At the ML-r2SCAN meta-GGA level, monoclinic Al₄Sb₃O in C2/m, no. 12 shows a shear modulus μ of 20.5 GPa.
According to ML-r2SCAN meta-GGA, a crystalline Sn₃WC₄ gate electrode on a-ZrO₂ (remark: a learned potential made the glass) has an unrelaxed W_sep of 1.03 J m-2.